Estimates, from a fitted model

For each compound: ML-estimated effective mass [m₀]; ML-estimated thermal conductivity [W/(m K)]; ML-estimated Debye temperature [kelvin]
Na3Tb2I9 [P63/mmc]: 1.5 0.49 117
CoAl2Te4: 1.6 2.7 207
MgAl2Ga2AgSb5: 0.24 1.8 243
Cu2TeS3: 0.72 1.8 263
Cd1.4065Ni0.0435In1.1Sn0.45O4: 0.20 4.0 373
Ce3.44La4.56Sb2Se15: 2.7 0.59 230
EuBr3: 5.9 1.1 149
SbI: 0.22 0.9 125
Cu3O: 0.53 2.6 293
InLaZn2O5: 0.32 4.7 394
Hf0.73Ti0.27S3: 0.9 3.0 272
Ca2SrP2: 0.62 4.2 322
cubic Cu0.75Cd0.7In1.1Sn0.45O4 [Fd-3m, No. 227]: 0.67 3.5 397
KHgP: 0.079 2.1 200
YZnBO4: 0.53 5.3 513
CdBi2Se4: 0.16 0.78 171
Ca0.115Cd1.035In1.7Sn0.15O4: 0.23 4.2 361
Pr0.08Cd1.45In1.02Sn0.45O4: 0.21 3.3 363
KSe: 0.47 1.1 188
Zn0.99Hg0.01S: 0.22 12 335
Sc0.4Ti0.15Cd1.15In1.3O4: 0.27 4.1 387
Zn2O: 0.27 8 291
RbNa0.56Ag6.44O4: 0.9 0.77 177